Values estimated by a neural network for known or invented materials:

| crystal | symmetry | system | theory | remark | result |
|---|---|---|---|---|---|
| Na₂MgZnF₆ | P2₁/c | Zn vacancy defect (Vac(Zn)), optimal growth conditions for forming the defect | ML-r2SCAN with HSE06 band edges | further charges may be stable | formation energy with the Fermi level at midgap -0.64 eV |
| Sn₂Te₅ | C2/m | interstitial Cu (Cuᵢ) | an ML model of the study of a defect (r2SCAN+rVV10, against HSE06's band edges) | further charges may be stable | defect formation energy at mid-gap under the most favorable growth conditions 0.64 eV |
| Ag₂SnSeS₂ | Cc | Ag vacancy defect (Vac(Ag)), optimal growth conditions for forming the defect | ML-r2SCAN with HSE06 band edges | further charges may be stable | formation energy with the Fermi level at midgap 0.57 eV |
| paracelsian-type SrGa₂Si₂O₈ | - | Sb replacing Si (Sb(Si)), optimal growth conditions for forming the defect | ML-r2SCAN with HSE06 band edges | further charges may be stable | formation energy with the Fermi level at midgap 1.33 eV |
| Mg2ZnS3 | Cc | N on S's site | an ML model of the study of a defect (r2SCAN, against HSE06's band edges) | further charges may be stable | defect formation energy at mid-gap under the most favorable growth conditions 1.79 eV |
| Bi2S3 | Pnma | N on S's site, in the growth that favours it most | ML-r2SCAN+rVV10 with HSE06 band edges | further charges may be stable | formation energy with the Fermi level at midgap 2.78 eV |
| CuZn₄O₅ | I4̄m2 | N replacing O (N(O)), optimal growth conditions for forming the defect | ML-r2SCAN with HSE06 band edges | further charges may be stable | formation energy with the Fermi level at midgap 3.18 eV |
| Mg₂HgTe₃ | Cc | Al replacing Mg (Al(Mg)), optimal growth conditions for forming the defect | ML-r2SCAN+rVV10 with HSE06 band edges | further charges may be stable | formation energy with the Fermi level at midgap 0.07 eV |